Surrogate-model predictions

ML-estimated HSE predicts that a W–vacancy defect pair ($\mathrm{W_{Hf}}$–$\mathrm{V_{O}}$) in ferroelectric orthorhombic hafnium(IV) oxide (remark: shallow levels aren't counted) has a trap level E$_{t}$ − E$_{v}$ (-/2-) of 4.76 eV. estimated HSE gives As on N's site next to As on N's site in wurtzite AlN in P63mc (remark: shallow levels aren't counted) a trap level E$_{t}$ − E$_{v}$ (3+/2+) of 0.29 eV. ML-estimated HSE predicts that a N–F defect pair ($\mathrm{N_{O}}$–$\mathrm{F_{i}}$) in C-type scandium sesquioxide (remark: shallow levels aren't counted) has a trap level E$_{t}$ − E$_{v}$ (3+/2+) of 1.54 eV. estimated HSE gives a F–S defect pair ($\mathrm{F_{O}}$–$\mathrm{S_{O}}$) in bixbyite diindium trioxide (remark: shallow levels aren't counted) a trap level E$_{t}$ − E$_{v}$ (5+/3+) of 0.53 eV. surrogate HSE gives a F–Sr defect pair ($\mathrm{F_{Si}}$–$\mathrm{Sr_{C}}$) in 4H-carborundum (remark: shallow levels aren't counted) a trap level E$_{t}$ − E$_{v}$ (0/-) of 1.79 eV. ML-HSE predicts that B on Si's site next to a vacancy of Si in α-quartz SiO2 in P3221 (remark: shallow levels aren't counted) has a trap level E$_{t}$ − E$_{v}$ (2-/3-) of 5.16 eV. ML-HSE gives a Be–Na defect pair ($\mathrm{Be_{Al}}$–$\mathrm{Na_{Al}}$) in theta-aluminum(III) oxide in #12 (remark: shallow levels aren't counted) a trap level E$_{t}$ − E$_{v}$ (+/0) of 0.51 eV. surrogate HSE gives Mn on Ga's site next to interstitial O in wurtzite GaN in P63mc (remark: shallow levels aren't counted) a trap level E$_{t}$ − E$_{v}$ (-/2-) of 2.84 eV.